According to ML-r²SCAN+rVV10, P-421m BaTe3(100) covered by Cmcm BaPdS2(010) (remark: this method failed a lab check) has a work of separation of 0.39 J/m². According to ML-r²SCAN+rVV10, I4/mmm Bi2O2Te(112) covered by P4/nmm LaOF(100) (remark: this method failed a lab check) has a work of separation of 0.88 J/m². According to ML-r²SCAN+rVV10, P63/m Nb3Te4(10-10) on F-43m CdTe(110) (remark: this method failed a lab check) has a work of separation of 0.67 J/m². According to ML-r²SCAN+rVV10, R-3c CaCO3(0001) covered by Fm-3m ErSb(100) (remark: this method failed a lab check) has a work of separation of 0.73 J/m². At the ML-r²SCAN+rVV10 level, R3m BaTiO3(11-20) covered by P4/nmm ZrS(001) (remark: this method failed a lab check) shows a work of separation of 1.00 J/m². At the ML-r²SCAN+rVV10 level, P2/c YTaO4(001) covered by P-3m1 Sc2C(0001) (remark: this method failed a lab check) shows a work of separation of 2.33 J/m². According to ML-r²SCAN+rVV10, F-43m BeS(111)A covered by Pm-3n V3Sn(111), fit 4 (remark: this method failed a lab check) has a work of separation of 2.36 J/m². At the ML-r²SCAN+rVV10 level, P4/mmm MnIr(101) on R-3 CaSnO3(10-14), fit 2 (remark: this method failed a lab check) shows a work of separation of 1.96 J/m². According to ML-r²SCAN+rVV10, P-3m1 CaMg2As2(10-11) covered by Im-3m V(111) (remark: this method failed a lab check) has a work of separation of 1.93 J/m². At the ML-r²SCAN+rVV10 level, P42/mnm MoO2(100) covered by P-6m2 MoC(11-20) (remark: this method failed a lab check) shows a work of separation of 2.84 J/m². According to ML-r²SCAN+rVV10, P42/mnm MgSb2O6(001) on R-3m NaYS2(0001) (remark: this method failed a lab check) has a work of separation of 0.99 J/m². According to ML-r²SCAN+rVV10, I-42d MgGeP2(001) on P-4m2 InGaSb2(100) [zincblende (110)] (remark: this method failed a lab check) has a work of separation of 1.09 J/m². At the ML-r²SCAN+rVV10 level, I4/mmm Sr4As2O(101) covered by P6/mmm SrPd5(0001) (remark: this method failed a lab check) shows a work of separation of 2.13 J/m². According to ML-r²SCAN+rVV10, P4/nmm SmSF(001) covered by F-43m BN(110) (remark: this method failed a lab check) has a work of separation of 0.37 J/m². According to ML-r²SCAN+rVV10, Fd-3m C(110) covered by Pm-3m TiIr3(100), fit 2 (remark: this method failed a lab check) has a work of separation of 5.70 J/m². According to ML-r²SCAN+rVV10, Fd-3m Si(111) covered by Pnma Ru4Si3(010), fit 4 (remark: this method failed a lab check) has a work of separation of 3.39 J/m². According to ML-r²SCAN+rVV10, P42/mnm TiO2(101) covered by Pnma YCrO3(110) (remark: this method failed a lab check) has a work of separation of 2.30 J/m². At the ML-r²SCAN+rVV10 level, Immm Sr2PdO3(001) covered by P42/mnm IrO2(100) (remark: this method failed a lab check) shows a work of separation of 1.08 J/m². At the ML-r²SCAN+rVV10 level, C2/m MgV2O6(201) covered by Pmmn CuTe(001) (remark: this method failed a lab check) shows a work of separation of 0.23 J/m². At the ML-r²SCAN+rVV10 level, Pmna PtP2O6(210) covered by Pm-3m SrTiO3(110) (remark: this method failed a lab check) shows a work of separation of 1.67 J/m². According to ML-r²SCAN+rVV10, R-3m YOF(0001) on Pm-3m PbTiO3(100) (remark: this method failed a lab check) has a work of separation of 0.75 J/m². According to ML-r²SCAN+rVV10, Ia-3 La2O3(110) on I4/mmm TiAl3(112) (remark: this method failed a lab check) has a work of separation of 1.29 J/m². According to ML-r²SCAN+rVV10, Fm-3m BaO(100) covered by F-43m GaSb(110) (remark: this method failed a lab check) has a work of separation of 0.45 J/m². At the ML-r²SCAN+rVV10 level, P6/mmm SrAg5(11-21) covered by Fdd2 Y3Ge5(010) (remark: this method failed a lab check) shows a work of separation of 1.62 J/m².